ML-r2SCAN meta-GGA predicts that orthorhombic BiAu17Ag9 in Imm2 has a formation enthalpy of -0.02 eV atom⁻¹.
ML-HSE06 hybrid DFT gives trigonal SbGaTe3 in P-31m a formation enthalpy of -0.22 eV atom⁻¹.
ML-r2SCAN meta-GGA gives orthorhombic Ag3Cu5Ga4SO9 in Pmm2 a formation enthalpy of -1.08 eV atom⁻¹.
ML-HSE06 hybrid DFT predicts that monoclinic RbK7Te4Se12 in P21/c has a formation enthalpy of -0.79 eV atom⁻¹.
ML-r2SCAN meta-GGA gives monoclinic In3Au2La2 in C2/m a formation enthalpy of -0.72 eV atom⁻¹.
ML-r2SCAN meta-GGA gives monoclinic PaCd2Na3Te6 in C2/m a formation enthalpy of -0.92 eV atom⁻¹.
ML-r²SCAN+rVV10 predicts that orthorhombic CrPr2N3 in Immm has a formation enthalpy of -1.31 eV atom⁻¹.
ML-r2SCAN meta-GGA predicts that MnVNi2Ge2Au2 in P-42m has a formation enthalpy of -0.15 eV atom⁻¹.
ML-r2SCAN meta-GGA predicts that monoclinic PtTh4Y2Se12 in C2/m has a formation enthalpy of -1.85 eV atom⁻¹.
ML-HSE06 hybrid DFT gives Sr7Bi16HgSe48 in P-31m a formation enthalpy of -0.62 eV atom⁻¹.
ML-r²SCAN+rVV10 predicts that triclinic PdH2SeO6 in P1 has a formation enthalpy of -0.70 eV atom⁻¹.
ML-r²SCAN+rVV10 gives monoclinic Hf2N2Se in P21/m a formation enthalpy of -1.91 eV atom⁻¹.